Machine-learning estimates, not calculations

Q: What does ML-estimated HSE06 give for the Hf_C-Ti_C pair in 4H-SiC (P63mc)?
A: The binding energy of the +1 complex is 0.76 eV.

Q: What does estimated HSE06 give for In_i with charge +1 in HfO2 (monoclinic)?
A: The energy barrier for diffusion (excluding formation) is 2.22 eV.

Q: What does ML-predicted HSE06 give for the Fe_Ga substitutional defect adjacent to one Mn atom in place of a host Ga atom in wurtzite GaN?
A: The association energy for Fe_Ga(0) + Mn_Ga(+2) → Fe_Ga–Mn_Ga(+2) is 0.06 eV.